Surrogate-model predictions

At the estimated r2SCAN+rVV10 level, Fm-3m LaS(100) on Fm-3m Pt(100) shows an ideal work of separation (W$_{sep}$) of 3.27 J/m².
At the estimated r2SCAN+rVV10 level, TbAs(100) [Fm$\bar{3}$m] with a Cu$_3$Sn(001) [Pmmn] overlayer shows an ideal work of separation (W$_{sep}$) of 1.12 J/m².
According to estimated r2SCAN+rVV10, SrMg$_2$N$_2$(0001) [P$\bar{3}$m1] with a NbAu$_2$(10$\bar{1}$0) [P6/mmm] overlayer (remark: this method failed a lab check: work of separation) has an ideal work of separation (W$_{sep}$) of 2.7 J/m².
At the estimated r2SCAN+rVV10 level, Im-3m Fe(110) on P-3m1 Pr2O2S(0001) (remark: this method failed a lab check: work of separation) shows an ideal work of separation (W$_{sep}$) of 1.52 J/m².
At the estimated r2SCAN+rVV10 level, Fm-3m Co(100) on C2/m Zn2V2O7(111) (remark: this method failed a lab check: work of separation) shows an ideal work of separation (W$_{sep}$) of 1.58 J/m².
According to estimated r2SCAN+rVV10, Co(10$\bar{1}$1) [P6$_3$/mmc] with a Pd$_2$Ge(10$\bar{1}$0) [P$\bar{6}$2m] overlayer has an ideal work of separation (W$_{sep}$) of 3.43 J/m².
According to estimated r2SCAN+rVV10, KAlF$_4$(001) [P4/mbm] with a Ba$_3$SiO$_5$(001) [I4/mcm] overlayer has an ideal work of separation (W$_{sep}$) of 0.99 J/m².
According to estimated r2SCAN+rVV10, Nb$_3$B$_2$(100) [P4/mbm] with an AuSn$_4$(001) [Ccce] overlayer has an ideal work of separation (W$_{sep}$) of 2.74 J/m².
At the estimated r2SCAN+rVV10 level, YCu$_5$(10$\bar{1}$0) [P6/mmm] with a ZrIr$_3$(100) [Pm$\bar{3}$m] overlayer shows an ideal work of separation (W$_{sep}$) of 4.59 J/m².
At the estimated r2SCAN+rVV10 level, Al(111)/WO$_2$(100) (remark: this method has passed no lab check, and failed one on pairs that react) shows a separation work of 1.7 J/m².
According to estimated r2SCAN+rVV10, CoSi(110) [P2$_1$3] with a ThN(110) [Fm$\bar{3}$m] overlayer has an ideal work of separation (W$_{sep}$) of 2.47 J/m².
At the estimated r2SCAN+rVV10 level, HoHg(110) [Pm$\bar{3}$m] with a Cr$_3$C$_2$(001) [Pnma] overlayer shows an ideal work of separation (W$_{sep}$) of 3.21 J/m².